ML-hybrid DFT (HSE06) gives C₅H₁₃Cl₃N₂Zn in P2₁ an estimated least direct gap of 6.60 eV.
ML-hybrid DFT (HSE06) predicts that Bi3FeS6 in P21/c has an estimated least direct gap of 1.58 eV.
ML-DFT (r2SCAN) gives silver scandium sulfide (Ag₅ScS₄) in Immm an estimated least direct gap of 0.63 eV.
ML-hybrid DFT (HSE06) predicts that NH₄Rb₄Mn₂Cl₉ in I4̄m2 has an estimated least direct gap of 4.84 eV.
ML-DFT (r2SCAN) predicts that CsRbTe₂O₂F₁₀ in P1 has an estimated least direct gap of 3.79 eV.
ML-hybrid DFT (HSE06) gives ScBO₃ in Pnma an estimated least direct gap of 6.15 eV.
ML-hybrid DFT (HSE06) gives RbSbCl6 in I4/mcm an estimated least direct gap of 2.94 eV.
ML-hybrid DFT (HSE06) gives Li₃(C₂H₄)(BH₄)₃ in P2₁ an estimated least direct gap of 7.80 eV.
ML-DFT (r2SCAN) gives aluminum iridium oxide (AlIrO₄) in I4₁md an estimated least direct gap of 0.32 eV.
ML-r²SCAN+U predicts that LiCrSi2O6 in P21/c has an estimated least direct gap of 3.55 eV.
ML-r²SCAN+rVV10 gives Li13H10F2O3 in P-1 an estimated least direct gap of 3.83 eV.
ML-DFT (r2SCAN) gives SiB5C in C2/m an estimated least direct gap of 2.22 eV.
ML-DFT (r2SCAN) predicts that Sc₂B₃N₅ in P2₁ has an estimated least direct gap of 1.83 eV.
ML-hybrid DFT (HSE06) predicts that La8CuNi3O16 in C2/m has an estimated least direct gap of 2.84 eV.
ML-r²SCAN+rVV10 predicts that C₁₅H₁₄IN₂O₃V in Pc has an estimated least direct gap of 2.15 eV.
ML-hybrid DFT (HSE06) gives Hf₃Si₃AsN₇ in P31c an estimated least direct gap of 2.24 eV.
ML-r²SCAN+rVV10 predicts that Sr(SeH)I in C2/m has an estimated least direct gap of 3.97 eV.
ML-r²SCAN+rVV10 predicts that CsHIBr in Pm has an estimated least direct gap of 4.38 eV.
ML-hybrid DFT (HSE06) gives SrSe in F-43m an estimated least direct gap of 3.72 eV.
ML-hybrid DFT (HSE06) gives CaSb₂F₁₂ in P1̄ an estimated least direct gap of 7.44 eV.
ML-hybrid DFT (HSE06) predicts that Sr₂SeBrCl in C2/m has an estimated least direct gap of 4.21 eV.
ML-DFT (r2SCAN) predicts that HfP2O7 in Pa-3 has an estimated least direct gap of 5.96 eV.
ML-hybrid DFT (HSE06) predicts that K2PdCl4F2 in C2/m has an estimated least direct gap of 2.64 eV.
ML-DFT (r2SCAN) gives barium lead zinc fluoride (BaPbZn₂F₈) in I4̄ an estimated least direct gap of 5.53 eV.